Machine-learning estimates, not calculations

| Compound | Theory | Work of separation [J/m^2] |
|---|---|---|
| Pnma BaCl2(100) on Fm-3m NaF(100) | ML-predicted r2SCAN+rVV10 | 0.2 |